According to ML-r²SCAN and r²SCAN+rVV10, Ba1 Br6 Cl4 Cs2 Pb3 (P-1) has an εs of 14.9.